The numbers that follow are not calculations or measurements: all are machine-learned estimates of what the specified method would give. Some random noise has been added.

Property: minimum segregation energy (interface minus semiconductor interior, at the most favourable site); system: the Mg-on-Ge substitution at the Zr3Au/Ge(001) interface (remark: an idealized interface); surrogate r2SCAN value: about -1.94 eV.
The table lists the surrogate r2SCAN relaxed interfacial work of separation for the interface between Pd(001) and CdF2(111) (fluorite structure) containing 8.8e14 Cl atoms per square centimetre (remark: not checked against measurements) as 0.2 J/m2.
The surrogate HSE06 total neutral-cluster binding energy for the Se2SV complex in Ge (Fd-3m) is 6.6 eV.
With exchange and correlation described by surrogate HSE06, the incremental interstitial binding energy for the defect in Ge made by adding Li at an interstitial site to the vacancy-centred As4V cluster (remark: all defects neutral) is 2.0 eV.
The table lists the surrogate HSE06 pairwise binding energy for F at an interstitial site with Cl at an interstitial site as its nearest neighbour in zinc-blende InP (remark: all defects neutral) as 0.9 eV.
Within the surrogate r2SCAN+rVV10 approximation, the work of adhesion (energy per area to part the interface into relaxed surfaces, leaving the impurity where the energy is lower) for an overlayer of Ag(111) on Ca-ended orthorhombic perovskite-type CaTiO3(010) with C at a dose of 2.6e14 cm^-2 at the buried interface (remark: this method failed a lab check: a work of adhesion's change between two substrates) takes the value about 0.9 J/m2.
As for a vacant Mo site with one Sc atom adsorbed on the sheet as its nearest neighbour in monolayer MoS2, the neutral-pair binding energy with surrogate HSE06 comes out at 6.9 eV.
The pair binding strength (energy by which the neutral pair lies below its separate neutral constituents) that surrogate HSE06 assigns to one Pt atom in an interstitial position directly beside the Pt_i defect in Ge is 0.83 eV.
The interfacial dopant segregation energy obtained with surrogate r2SCAN for an interface between LaGe (relaxed from COD 7222537) and Si(110) containing one Mo atom in an interstitial position (remark: an idealized interface) is -1.9 eV.
The predicted segregation energy per dopant atom for substitutional P where Ti meets Si(001) (remark: an idealized interface), using surrogate r2SCAN, is -1.0 eV.
